Rough figures, taken from calculations and perturbed at random.

Note that the approximate r2SCAN meta-GGA vacancy–solute binding energy (positive values indicate attraction) for Ti-vacancy-assisted migration of Ti-site Zr in titanium (Ti) (P6$_{3}$/mmc, hcp) is 0.2 eV.
Approximate r2SCAN meta-GGA lowest energy found relative to the nearest-neighbour configuration for defects 5.67 Å apart in charge state 0 for In on Zn's site next to Li on Zn's site in zinc-blende ZnSe (F-43m): about 0.16 eV.
For a Fd$\bar{3}$m ZrW$_{2}$(100)/Pnnm CrB$_{4}$(101) junction, we find the approximate r2SCAN+rVV10 work of separation W$_{sep}$ to be about 4.7 J/m^2.
Property: work of separation W$_{sep}$; system: a Pnma SrNbO$_{3}$(010)/Cmce Ga(111) junction; approximate r2SCAN+rVV10 value: about 1.44 J/m^2.
The approximate PBE0 result for the metastable transition level ε(0/1−) measured from the VBM of the Mg-C pair (Mg$_{\mathrm{Hf}}$–C$_{\mathrm{O}}$) in monoclinic hafnium oxide (P2$_{1}$/c) is 3.97 eV.
Method: approximate HSE06 hybrid DFT; property: binding energy of the complex for Fermi level at the conduction band minimum (energy released on pairing); structure: the P-Al pair (P$_{\mathrm{Te}}$–Al$_{\mathrm{Zn}}$) in zinc telluride (ZnTe); value: 0.30 eV.
According to approximate HSE06 hybrid DFT, the barrier to long-range migration in three dimensions for interstitial Ti (Ti$_{\mathrm{i}}$) diffusion in zinc sulfide (ZnS) (F$\bar{4}$3m, zinc-blende, charge state +2, unpaired electrons: 2) equals about 0.9 eV.
For reference, the approximate r2SCAN+rVV10 unrelaxed work of separation W$_{sep}$ for monolayer GaTe on Al(111) is 0.45 J/m^2.
In approximate PBE0, the metastable transition level ε(1+/0) measured from the VBM associated with the vacancy-Si pair (Va$_{\mathrm{In}}$–Si$_{\mathrm{In}}$) in bixbyite indium oxide (remark: the host may rearrange around Si_In–v_In(+1)) is about 2.61 eV.
As for Ru-vacancy-assisted migration of Ru-site Co in ruthenium (Ru), the monovacancy formation energy with approximate r2SCAN meta-GGA comes out at about 2.82 eV.
Modelling a F$\bar{4}$3m BeSe(110)/Ia$\bar{3}$ Gd$_{2}$O$_{3}$(110) junction with approximate r2SCAN+rVV10, one finds that the work of separation W$_{sep}$ is 1.9 J/m^2.
The approximate r2SCAN meta-GGA prediction for the unrelaxed work of separation of crystalline VWC$_{2}$ deposited on a-HfO$_{2}$, with 7 O/nm² at the interface (remark: a learned potential made the glass) is 2.3 J/m^2.
